Cmcm ScSi(010) on Pmc21 InGaN2(010) [wurtzite (10-10)], fit 2 | ML-r²SCAN+rVV10 with HSE06 band edges (remark: this method failed a lab check) | hole barrier: 1.73 eV
P63/mmc Zr(10-11) on F-43m GaAs(111)B | ML-r²SCAN+rVV10 with HSE06 band edges (remark: this method failed a lab check) | hole barrier: 0.53 eV
P63/mmc Ti(10-10) on P2/c ZnWO4(010) | ML-r²SCAN+rVV10 with HSE06 band edges (remark: this method failed a lab check) | hole barrier: 4.05 eV
fcc Ag(110) contact to rhombohedral Ca2PI(10-14) | ML-r²SCAN+rVV10 with HSE06 band edges (remark: this method failed a lab check) | hole barrier: 1.40 eV
P-3m1 NiTe2(0001) on R-3m Bi2Te3(0001) | ML-r²SCAN+rVV10 with HSE06 band edges (remark: this method failed a lab check) | hole barrier: 0.72 eV
α-Ti3AlC2(0001) contact to zircon-type HfSiO4(101) | ML-r²SCAN+rVV10 with HSE06 band edges (remark: this method failed a lab check) | hole barrier: 5.11 eV
fcc Ag(110) contact to orthorhombic Sr2Si(001) | ML-r²SCAN+rVV10 with HSE06 band edges (remark: this method failed a lab check) | hole barrier: 0.34 eV
cubic SrPd2(111) contact to tetragonal InGaAs2(100) [zincblende (110)] | ML-r²SCAN+rVV10 with HSE06 band edges (remark: this method failed a lab check) | hole barrier: 0.47 eV
hexagonal C(0001) contact to orthorhombic YAlO3(001) | ML-r²SCAN+rVV10 with HSE06 band edges (remark: this method failed a lab check) | hole barrier: 2.95 eV
cubic ZrMo2(100) contact to rhombohedral Bi2GeTe4(0001) | ML-r²SCAN+rVV10 with HSE06 band edges (remark: this method failed a lab check) | hole barrier: 0.51 eV
P63/m Nb3Se4(10-10) on Fm-3m CaF2(111) | ML-r²SCAN+rVV10 with HSE06 band edges (remark: this method failed a lab check) | hole barrier: 6.99 eV
L12 VIr3(111) contact to trigonal SrSb2O6(11-20) | ML-r²SCAN+rVV10 with HSE06 band edges (remark: this method failed a lab check) | hole barrier: 3.78 eV